Machine-learning estimates, not calculations

{"compound": "monoclinic HfO2", "space_group": "P21/c", "system": "C on Hf's site next to S on O's site", "method": "ML-HSE06", "remark": "shallow levels aren't counted", "transition level above valence band (+4/+2) [eV]": 2.07}